Estimates, from a fitted model

# ML-estimated Debye temperature Θ_D [K]; ML-estimated T_m [K]; ML-estimated volume per atom [Å³]; ML-estimated thermal conductivity λ [W/(m K)]; ML-estimated formation enthalpy [eV/atom]
CoTiS = 514, 1737, 13.13, 7.3, -1.01
Nb2Si5 = 683, 2052, 14.55, 24.4, -0.50
Mg₂SrF₆ = 454, 1384, 13.12, 3.63, -3.98
Ce2Mg = 163, 842, 31.9, 6.6, -0.08
TiPPd₂ = 266, 1524, 14.30, 5.6, -0.86
GdRh3C0.07B0.93 = 315, 1826, 14.54, 11.7, -0.72
MgZrPd₂Sb₂ = 269, 1410, 20.4, 2.49, -0.83
Fe1.68Rh0.32 [Pm-3m] = 395, 1640, 12.50, 42.4, -0.05
NbOTiAuZr = 307, 1828, 15.42, 13.3, -1.37
Pd₃HoP = 234, 1552, 16.21, 9.0, -1.01
Sr₄Si₆B₆WO₂₈ = 548, 1569, 11.75, 3.04, -3.01
LaCu₄Sb₁₂ = 241, 977, 25.0, 3.51, -0.21
NbPSe₄ = 195, 1063, 24.4, 2.07, -0.54
DySiS = 370, 1806, 20.2, 13.2, -1.54
V₃Al₅La₂ = 373, 1586, 19.31, 4.76, -0.31
Ru₄Mg₁₂Ce = 333, 1136, 19.51, 8.0, -0.14
Al₇Rb = 376, 976, 22.1, 23.5, -0.04
Os₂Ce = 192, 2111, 18.58, 8.4, -0.26
InZn₂AgO₄ = 324, 1610, 13.15, 6.3, -1.48
Ti₃Al₀.₈Ga₀.₂ = 474, 1745, 16.79, 6.8, -0.28
monoclinic Nb₂Co₀.₀₃₄Ni₀.₈₁₆Se₄ [C2/m, #12] = 255, 1424, 19.24, 1.71, -0.88
Cu₂TaLaSr₂S₈ = 275, 1375, 21.7, 0.67, -1.57
orthorhombic Zn₄Pd₄La₃ [Immm, #71] = 209, 1178, 20.5, 14.2, -0.68
tetragonal Cu₅O₃ [I4/mcm, #140] = 224, 1417, 12.50, 4.42, -0.62
Y0.75Ho0.25B5.9 = 682, 2617, 9.84, 37.6, -0.45
ClGe3 = 243, 653, 23.1, 5.5, -0.31
BaF₈ = 192, 316, 15.74, 1.12, -1.44
Co₀.₂₁Sb₂Fe₀.₇₉S₄ = 242, 909, 21.5, 1.29, -0.37
LaPt₀.₈Si₁.₂ = 257, 1922, 21.8, 8.5, -1.12
Mg3Ag2RuF12 = 375, 1059, 12.38, 1.91, -2.74
MnBr₁₄ = 111, 310, 33.9, 0.81, -0.27
Zn₇Ta₂ = 336, 1376, 15.02, 40.7, -0.13